Machine-learning estimates, not calculations

Q: What does surrogate r2SCAN+rVV10 give for the GaS(0001) (P63/mmc)/Li2O(111) (Fm-3m) interface?
A: The work of interfacial separation is 0.25 J/m^2.

Q: What does surrogate r2SCAN+rVV10 give for the NbP(101) (I41md)/PbS(110) (Fm-3m) interface (remark: this method failed a lab check: work of separation)?
A: The work of interfacial separation is 1.42 J/m^2.

Task: estimate the surrogate r2SCAN+rVV10 result for the Sr(10-10) (P63/mmc)/RuGa2(001) (Fddd) interface (remark: this method failed a lab check: work of separation).
Answer: work of interfacial separation 2.01 J/m^2

Task: estimate the surrogate r2SCAN+rVV10 result for the LaH2(110) (Fm-3m)/LuPd(100) (Pm-3m) interface.
Answer: work of interfacial separation 1.79 J/m^2

Task: estimate the surrogate r2SCAN+rVV10 result for the Ta4N5(100) (I4/m)/Ta2GaC(0001) (P63/mmc) interface.
Answer: work of interfacial separation 3.81 J/m^2

Task: estimate the surrogate r2SCAN+rVV10 result for I4/mmm TaNi2(112) on I-42m Cu2ZnGeS4(110) (remark: this method failed a lab check: work of separation).
Answer: work of interfacial separation 2.42 J/m^2

Q: What does surrogate r2SCAN+rVV10 give for the TaN(100) (Fm-3m)/ScGe2(010) (Cmcm) interface?
A: The work of interfacial separation is 2.67 J/m^2.

Task: estimate the surrogate r2SCAN+rVV10 result for a film of Pb(111) on ReO3(110) (remark: this method has passed no lab check, and failed one on pairs that react).
Answer: work of separation (WoS) 0.52 J/m^2

Q: What does surrogate r2SCAN+rVV10 give for the HfZrO4(001) (P-1) [baddeleyite (001)]/B6O(01-12) (R-3m) interface?
A: The work of interfacial separation is 3.53 J/m^2.

Task: estimate the surrogate r2SCAN+rVV10 result for P63/mmc Ta4AlC3(0001) on P63/mmc MnAs(10-11).
Answer: work of interfacial separation 3.46 J/m^2

Task: estimate the surrogate r2SCAN+rVV10 result for the NiSi(001) (Pnma)/CdS(10-10) (P63mc) interface (remark: this method failed a lab check: work of separation).
Answer: work of interfacial separation 1.05 J/m^2

Task: estimate the surrogate r2SCAN+rVV10 result for the MnAl(001) (P4/mmm)/KPrTe2(0001) (R-3m) interface (remark: this method failed a lab check: work of separation).
Answer: work of interfacial separation 0.35 J/m^2

Q: What does surrogate r2SCAN+rVV10 give for the Ga4GeO8(001) (C2/m)/AlP(110) (F-43m) interface?
A: The work of interfacial separation is 1.92 J/m^2.

Task: estimate the surrogate r2SCAN+rVV10 result for the Ta2N(11-2-1) (P-31m)/TiSb2(110) (I4/mcm) interface.
Answer: work of interfacial separation 2.68 J/m^2

Task: estimate the surrogate r2SCAN+rVV10 result for P-3m1 Ag2F(10-10) on Pnma Ni2Si(001).
Answer: work of interfacial separation 2.16 J/m^2

Q: What does surrogate r2SCAN+rVV10 give for the NbRu(101) (P4/mmm)/AlTaO4(010) (Pbcn) interface (remark: this method failed a lab check: work of separation)?
A: The work of interfacial separation is 2.37 J/m^2.

Task: estimate the surrogate r2SCAN+rVV10 result for the PtGe(001) (Pnma)/WC(11-20) (P-6m2) interface.
Answer: work of interfacial separation 3.02 J/m^2

Task: estimate the surrogate r2SCAN+rVV10 result for a film of Li(110) on Ta-terminated Ta2AlC(0001) (remark: this method has passed no lab check, and failed one on pairs that react).
Answer: work of separation (WoS) 2.31 J/m^2

Q: What does surrogate r2SCAN+rVV10 give for the CoSi2(110) (Fm-3m)/CuAl(10-1) (C2/m) interface?
A: The work of interfacial separation is 2.59 J/m^2.

Task: estimate the surrogate r2SCAN+rVV10 result for the RbDyO2(0001) (R-3m)/CaIn2P2(0001) (P63/mmc) interface.
Answer: work of interfacial separation 0.44 J/m^2

Q: What does surrogate r2SCAN+rVV10 give for Fm-3m Mg2Ge(111) on Pnma BaSi2O5(100)?
A: The work of interfacial separation is 0.65 J/m^2.

Q: What does surrogate r2SCAN+rVV10 give for the Ag(110) (Fm-3m)/AgCoO2(10-10) (P63/mmc) interface (remark: this method failed a lab check: work of separation)?
A: The work of interfacial separation is 1.21 J/m^2.

Task: estimate the surrogate r2SCAN+rVV10 result for the CdSe(11-20) (P63mc)/BaO2H2(001) (P21/c) interface.
Answer: work of interfacial separation 0.66 J/m^2

Q: What does surrogate r2SCAN+rVV10 give for the CoPt(100) (P4/mmm)/Th3Sb4(110) (I-43d) interface (remark: this method failed a lab check: work of separation)?
A: The work of interfacial separation is 3.2 J/m^2.